# Estimates from a network trained on simulations for possibly hypothetical materials (not simulated directly)

We ran ML-r2SCAN+rVV10 on a stack of two Pd2SbTe2 monolayers (remark: this method failed a lab check) and found that its work of separation is 0.591 J/m². We ran ML-r2SCAN+rVV10 on a stack of two HfSe3 monolayers (remark: this method failed a lab check) and found that its work of separation is 0.339 J/m². We ran ML-r2SCAN+rVV10 on a stack of two NiTe5 monolayers (remark: this method failed a lab check) and found that its work of separation is 0.438 J/m². When a stack of two SbPS3 monolayers is calculated with ML-r2SCAN+rVV10 (remark: this method failed a lab check), the work of separation is 0.255 J/m². When bilayer PdS2O6 is calculated with ML-r2SCAN+rVV10 (remark: this method failed a lab check), the work of separation is 0.285 J/m². We ran ML-r2SCAN+rVV10 on bilayer CdSbSe3 (remark: this method failed a lab check) and found that its work of separation is 0.335 J/m². When a stack of two LiTa2S4 monolayers is calculated with ML-r2SCAN+rVV10 (remark: this method failed a lab check), the work of separation is 0.395 J/m². We ran ML-r2SCAN+rVV10 on a stack of two AcRbP2Te6 monolayers (remark: this method failed a lab check) and found that its work of separation is 0.273 J/m². When a stack of two MnAs2Te4 monolayers is calculated with ML-r2SCAN+rVV10 (remark: this method failed a lab check), the work of separation is 0.332 J/m². When a stack of two WAg2S4 monolayers is calculated with ML-r2SCAN+rVV10 (remark: this method failed a lab check), the work of separation is 0.235 J/m². We ran ML-r2SCAN+rVV10 on a stack of two CrOCl monolayers (remark: this method failed a lab check) and found that its work of separation is 0.238 J/m². When bilayer SmOBr is calculated with ML-r2SCAN+rVV10 (remark: this method failed a lab check), the work of separation is 0.279 J/m². We ran ML-r2SCAN+rVV10 on a stack of two NbSeS monolayers (remark: this method failed a lab check) and found that its work of separation is 0.370 J/m². When bilayer EuSb2S4 is calculated with ML-r2SCAN+rVV10 (remark: this method failed a lab check), the work of separation is 0.350 J/m². We ran ML-r2SCAN+rVV10 on bilayer NbTe3 (remark: this method failed a lab check) and found that its work of separation is 0.409 J/m². When a stack of two MnTe2 monolayers is calculated with ML-r2SCAN+rVV10 (remark: this method failed a lab check), the work of separation is 0.384 J/m². We ran ML-r2SCAN+rVV10 on a stack of two Ti5As2Se4 monolayers (remark: this method failed a lab check) and found that its work of separation is 0.388 J/m². When bilayer Cu2WS4 is calculated with ML-r2SCAN+rVV10 (remark: this method failed a lab check), the work of separation is 0.274 J/m². We ran ML-r2SCAN+rVV10 on a stack of two NiTe monolayers (remark: this method failed a lab check) and found that its work of separation is 0.607 J/m². When bilayer HfSe5 is calculated with ML-r2SCAN+rVV10 (remark: this method failed a lab check), the work of separation is 0.278 J/m². We ran ML-r2SCAN+rVV10 on a stack of two NiC4N2H8O4 monolayers (remark: this method failed a lab check) and found that its work of separation is 0.549 J/m². When a stack of two MnCl2 monolayers is calculated with ML-r2SCAN+rVV10 (remark: this method failed a lab check), the work of separation is 0.188 J/m². When a stack of two Cr3Se4 monolayers is calculated with ML-r2SCAN+rVV10 (remark: this method failed a lab check), the work of separation is 0.368 J/m². We ran ML-r2SCAN+rVV10 on a stack of two NbOCl2 monolayers (remark: this method failed a lab check) and found that its work of separation is 0.218 J/m². When a stack of two AlGeTe monolayers is calculated with ML-r2SCAN+rVV10 (remark: this method failed a lab check), the work of separation is 0.241 J/m². We ran ML-r2SCAN+rVV10 on a stack of two GeBi2Se4 monolayers (remark: this method failed a lab check) and found that its work of separation is 0.302 J/m². When a stack of two CuTe2Cl monolayers is calculated with ML-r2SCAN+rVV10 (remark: this method failed a lab check), the work of separation is 0.329 J/m². When bilayer CoTe is calculated with ML-r2SCAN+rVV10 (remark: this method failed a lab check), the work of separation is 0.368 J/m². When bilayer Zn2Al2O5 is calculated with ML-r2SCAN+rVV10 (remark: this method failed a lab check), the work of separation is 0.432 J/m². When a stack of two AlSiSe3 monolayers is calculated with ML-r2SCAN+rVV10 (remark: this method failed a lab check), the work of separation is 0.246 J/m². We ran ML-r2SCAN+rVV10 on a stack of two LuSe2 monolayers (remark: this method failed a lab check) and found that its work of separation is 0.339 J/m². When bilayer GaO2Cl2 is calculated with ML-r2SCAN+rVV10 (remark: this method failed a lab check), the work of separation is 0.203 J/m².